Properties predicted by machine learning for materials that may not exist (not calculations):

We ran ML-r2SCAN on YBe6Cl3F12(0001) [No. 166] and found that its valence band maximum below the vacuum level is 8.28 eV.
We ran ML-r2SCAN+rVV10 on Sc2Ba2Te5(100) [No. 12] and found that its valence band maximum below the vacuum level is 4.62 eV.